Machine-learning estimates, not calculations

[surrogate r2SCAN] SiO2 in P3221, +1 state of Sc in interstitial configuration, α-quartz: migration barrier = 0.41 eV
[ML-estimated r2SCAN] ZrO2, C in interstitial configuration carrying total charge 0, tetragonal: migration energy = 1.9 eV
[ML-estimated HSE06] Si-I, In occupying one Si site immediately neighbouring Cu at a site normally held by Si: energy lowering upon pairing, Cu_Si(0) + In_Si(-1) → Cu_Si–In_Si(-1) = 1.03 eV
[ML-HSE06] zinc-blende BAs, complex of substitutional strontium on the boron sublattice and a missing arsenic atom: binding energy (positive if they attract) (between neutral defects) = 3.35 eV
[ML-predicted HSE06] rock-salt MgO, single Al atom replacing Mg adjacent to Ge at a site normally held by Mg: complex binding energy with E_F at mid-gap = -0.66 eV
[surrogate HSE06] ZnSe, Mn interstitial in the +2 charge state, zinc-blende: activation energy for migration = 0.71 eV
[estimated HSE06] zircon, ZrSiO4, Sr_Zr-Y_Zr complex: binding energy of the pair in charge state -1 = 0.16 eV
[ML-HSE06] cubic In2O3, Cl at a site normally held by O as a nearest neighbour of Mo at a site normally held by In: binding energy at E_F = mid-gap = -1.28 eV
[ML-predicted r2SCAN] ZnTe in F-43m, C migration by the interstitial mechanism, zinc-blende, charge +2: long-range migration barrier = 0.72 eV
[estimated HSE06] β-Ga2O3 in C2/m, C_O-N_O complex: fixed-charge binding energy (q = +5) = 0.79 eV
[ML-r2SCAN] rhombohedral YOF, interstitial Zr atoms with charge +2: activation energy for migration = 2.08 eV
[surrogate HSE06] bulk 2H-WSe2, Ag in place of one W atom next to N in place of one Se atom: energy released by the reaction Ag_W(-1) + N_Se(-1) → Ag_W–N_Se(-2) = -0.07 eV
[surrogate r2SCAN] TiC in Fm-3m, N_Ti–V_Ti complex, rock-salt: hopping barrier for long-range diffusion = 5.29 eV
[ML-HSE06] monoclinic HfO2 in P21/c, Nb_Hf substitutional defect adjacent to the B_Hf substitutional defect: binding energy (Fermi level at the host's own trapped hole's level) = 0 eV
[ML-estimated HSE06] germanium, one B atom in place of a host Ge atom as a nearest neighbour of one Cu atom in an interstitial position: binding energy (positive if they attract) (between neutral defects) = 1.13 eV
[ML-predicted r2SCAN] Al2O3 in C2/m, selenium migration by the vacancy mechanism, θ-phase, on O's site, paired with a vacancy of O, charge 0: kinetic barrier to long-range diffusion = 4.31 eV